Within ML-r2SCAN with HSE06 band edges, the TaRh₃/AlN(0001) interface (remark: this method failed a lab check) is found to have a φBn of 3.3 eV.
Within ML-r2SCAN with HSE06 band edges, the Nb₄N₅/Ge(111) interface (remark: this method failed a lab check) is found to have a φBn of 0.7 eV.
the Ni₂P/O-terminated diamond(001) interface was studied in ML-r2SCAN with HSE06 band edges (remark: this method failed a lab check), where its φBn equals 3.0 eV.
Within ML-r2SCAN with HSE06 band edges, the Pt/O-terminated diamond(001) interface (remark: this method failed a lab check) is found to have a φBn of 2.3 eV.
Within ML-r2SCAN with HSE06 band edges, PtCoO2 on GaN(000-1) (remark: this method failed a lab check) is found to have a φBn of 1.5 eV.
Mo3Ge on AlGaN2(0001) was studied in ML-r2SCAN with HSE06 band edges (remark: this method failed a lab check), where its φBn equals 1.6 eV.
Within ML-r2SCAN with HSE06 band edges, the RuB₂/ZnS(001) interface (remark: this method failed a lab check) is found to have a φBn of 1.2 eV.
the Fe₃Si/Ge(110) interface was studied in ML-r2SCAN with HSE06 band edges (remark: this method failed a lab check), where its φBn equals 0.5 eV.
Within ML-r2SCAN with HSE06 band edges, the Ti₂Pd/InGaP₂(001) interface (remark: this method failed a lab check) is found to have a φBn of 0.7 eV.
Pd2Ga on CdZnTe2(001) was studied in ML-r2SCAN with HSE06 band edges (remark: this method failed a lab check), where its φBn equals 0.7 eV.
the NbSi₂/Ga₂AsP(001) interface was studied in ML-r2SCAN with HSE06 band edges (remark: this method failed a lab check), where its φBn equals 1.0 eV.
the Pd₃B/InP(110) interface was studied in ML-r2SCAN with HSE06 band edges (remark: this method failed a lab check), where its φBn equals 0.4 eV.
the ScPd₃/Si(111) interface was studied in ML-r2SCAN with HSE06 band edges (remark: this method failed a lab check), where its φBn equals 0.6 eV.
the Ta₃Sn/GaP(001) interface was studied in ML-r2SCAN with HSE06 band edges (remark: this method failed a lab check), where its φBn equals 1.1 eV.
Within ML-r2SCAN with HSE06 band edges, the MoRh₃/4H-SiC(0001) interface (remark: this method failed a lab check) is found to have a φBn of 1.9 eV.
the HfCo₂/AlGaN₂(0001) interface was studied in ML-r2SCAN with HSE06 band edges (remark: this method failed a lab check), where its φBn equals 1.1 eV.